# Predictions of a model fitted to DFT for known or invented materials

ML-DFT (r2SCAN) run on La7Ga2Sb2 (space group Imm2, #44) finished: magnetic moment = 0.188 μ_B/atom